Surrogate-model predictions

The Cd_Si-Si_C pair in 4H-SiC was studied in ML-HSE06, where its fixed-charge binding energy (q = 0) equals 1.43 eV.